Estimates from a network trained on simulations for real and hypothetical materials (not calculations):

formula & functional & remark & ideal work of separation [J/m²] \\
\hline
Fe(110) on Y2SiO5(001) (X2 oxyorthosilicate structure) & ML-r²SCAN+rVV10 & this method failed a lab check & 1.30 \\